Estimates, from a fitted model

Columns: ML-estimated melting point [K]; ML-estimated heat of formation [eV/atom]; ML-estimated Debye θ [kelvin]; ML-estimated atomic volume [Å³]; ML-estimated bulk modulus [gigapascals]
EuCdSiS4, 1343 -1.4 255 23 46.4
AsF3 (Pnma), 299 -2.2 191 16.4 9.6
Br4S, 308 -0.13 116 33 8.6
Cu3As0.58Sb0.42S4, 946 -0.25 315 18.9 77
Sr12In2FeI18O7, 1087 -2.1 155 32 25.8
Gd(PtP)2, 1815 -1.1 257 16.5 155
Yb3HgF11, 1259 -3.7 298 12.6 87
Y6P5, 2532 -1.7 381 23 95
ordered LiSe0.5S1.5 (P2_1/c), 673 -0.75 299 19.3 27.8
Y0.7Ti0.3Bi, 1583 -0.8 202 27 67
ZnIn4Se7, 1280 -0.67 198 27 36.7
InCl3, 681 -1.4 166 27 13.4
Sr2O3Ge5, 1255 -1.4 300 19.1 65
KYTaBr9, 697 -1.6 118 33 10.7
Ir3Pd2I9Cl4, 665 -0.35 123 30 19.3
Cu2Gd2O5, 1910 -2.5 361 13.1 113
GaSb2, 763 -0.14 236 28 48.1
Te0.93Se0.07, 663 -0.02 152 33 20.4
Rb3SmCl6, 1065 -2.4 160 36 15.6
In8Se9, 1126 -0.57 191 26 43.4
Tl3SbSe3, 624 -0.35 107 30 19.2
Co3Hg2, 1090 0.14 223 14.8 112
Li8MoO6, 1390 -2.1 705 8.5 93
Ag2CdSiSe4, 1115 -0.43 184 25 52
NbPd (P6_3/mmc), 1897 -0.32 331 16.0 198
SrYZn2, 1050 -0.32 232 27 42.1
TeI5, 482 -0.08 99.6 43 9.5
EuMgSiTe4, 1132 -0.9 174 32 28.9
K3Ga2Cl9, 565 -1.8 171 29 12.4
Sb2Ni3S2, 1109 -0.40 255 16.8 85
Ba8H9N2Cl, 1045 -0.8 211 22 28.2
Si0.9Sn0.1, 1342 -0.01 500 21 88